A fitted model's guesses for materials that may not exist.

formula & space group & case & theory & remark & result \\
\hline
I41/amd Sn(100)/Im-3m Ta(100) junction, coincidence cell 2 & - & - & ML-r2SCAN+rVV10 & this method failed a lab check & ideal work of separation (W_sep) 3.2 J/m^2 \\
C16H22N8NiO10 & #2 & C-on-N antisite (C_N), in the growth that favours it most & ML-r2SCAN with HSE06 band edges & further charges may be stable & defect formation energy at mid-gap 1.4 eV \\